Machine-learning estimates, not calculations

Fm-3m TaC(100) on R-3m NaRhO2(10-14) was studied in ML-predicted r2SCAN+rVV10 (remark: this method failed a lab check: work of separation), where its work of separation per unit area equals 2.85 J/m².